Machine-learning estimates, not calculations

At the estimated HSE06 level, a single O vacancy adjacent to Li occupying one Al site in alpha-Al2O3 [R-3c] (remark: shallow levels aren't counted) shows a -1/-2 ionization level above the VBM of 5.27 eV.
According to ML-HSE06, interstitial N in the first coordination shell of B occupying one Si site in 4H-SiC has a neutral complex dissociation energy of 2.94 eV.